Approximate values: calculated results with some random noise added.

For AlGaAs2(100) [P-4m2] [zincblende (110)] deposited on PbS(100) [Fm-3m], the valence band offset E_v(AlGaAs2) − E_v(PbS) at the approximate r2SCAN+rVV10 with HSE06 band edges level of theory is about 0.45 eV.
With the approximate HSE06 (VASP, unrelaxed) functional, the Φ_Bn shift for the P-for-Si substitution in layer 2 of a-Ti0.50(Si,Ge)0.50/Si0.5Ge0.5 interface sample 15 (site 1, NN: 2 Ge + 2 Si) works out to about -0.71 eV.
Q: What is the approximate HSE06 energy of segregation to the interface from within GaAs for Mn_Ga or Mn_In at the In0.25Ga0.75As/GaAs(001) interface (1.56×10¹⁴ cm⁻²)? A: about -0.2 eV.
[approximate HSE06] The migration energy in the (0 0 1) plane for Cl_i migration in tetragonal ordered In0.5Ga0.5As (P-4m2, ordered zinc-blende, charge state -1) (remark: The lowest form's or the saddle's largest moves, in the smaller cell and then in HSE06, add up to over 0.8 Å, so HSE06's value is less sure) is about 0.4 eV.
The approximate r²SCAN data give the change in the band discontinuities (Si0.75Ge0.25 minus silicon) for Pb substituting for Ge or Si at the Si0.75Ge0.25/Si(110) heterointerface (1.19×10¹⁴ cm⁻²) (remark: the alloy is an ordered stand-in) as about 0.04 eV.
For a system consisting of a complex of fluorine substituting for oxygen and sulfur substituting for oxygen in β-Ga2O3 (C2/m), the approximate HSE06 E_bind (isolated defects minus complex) for neutral defects is 0.06 eV.
The E(impurity at interface) − E(impurity in bulk Ge) obtained with approximate r²SCAN for the Ge/Si(001) heterojunction with Sb on an interfacial Ge or Si site (0.84×10¹⁴ cm⁻²) is -0.12 eV.
The approximate r²SCAN number for the upper limit of the migration energy for three-dimensional diffusion of H_i migration in hexagonal BN (P63/mmc, hexagonal, charge state +1) is about 3.11 eV.
For a complex of a substitutional aluminum impurity and a substitutional selenium impurity in Si, the ΔE relative to the closest pair (lowest found, q = +1, d = 5.45 Å) expected from approximate r²SCAN is about 1.3 eV.
Result for Fe_i migration in tetragonal ZrSiO4 (I41/amd, zircon-type, charge state +3, unpaired electrons: 5), approximate HSE06 level, migration barrier height along [0 0 1]: about 0.8 eV.
What does approximate HSE06 give for the E_bind (isolated defects minus complex) for Fermi energy at mid-gap of a complex of magnesium substituting for gallium and the gallium self-interstitial in GaN (remark: Mg_Ga–Ga_i(+2) has rearranged away from the named sites)? about 3.47 eV.
Turning to a complex of antisite boron on the nitrogen sublattice and antisite nitrogen on the boron sublattice in h-BN (P63/mmc), the approximate HSE06 E_bind (isolated defects minus complex) for neutral defects amounts to about 6.5 eV.
With approximate dielectric-dependent hybrid with spin–orbit coupling, the conduction band offset E_c(CaHf0.75Ge0.25O3) − E_c(CaSnO3) for the CaSnO3/CaGe0.25Hf0.75O3 heterojunction, pseudomorphic on CaHf0.75Ge0.25O3(001) (remark: this method failed a lab check: barrier for electrons) is about 1.82 eV.
In this work, the p-type SBH for Hf2S(10-10) [P63/mmc] on top of AlP(111)A [F-43m] (remark: this method failed a lab check: a barrier's change between two metals on one substrate) at the approximate r2SCAN+rVV10 with HSE06 band edges level is 1.92 eV.
